Estimates for ideal, clean interfaces

Formula	Method	Remark	Interface separation energy [J m⁻²]
Zn(0001) (P6₃/mmc)/ZrTe(101̄1) (P6̄m2)	ML-predicted r2SCAN+rVV10	-	1.81
HfIr₃(111) (Pm3̄m)/HoTl(110) (Pm3̄m)	ML-predicted r2SCAN+rVV10	-	3.48
HfIr₃(111) (Pm3̄m)/ThNi₂(101̄0) (P6/mmm)	ML-predicted r2SCAN+rVV10	-	4.26
FeCo(110) (Pm3̄m)/Cu₃PSe₄(110) (Pmn2₁)	ML-predicted r2SCAN+rVV10	this method failed a lab check: work of separation	2.02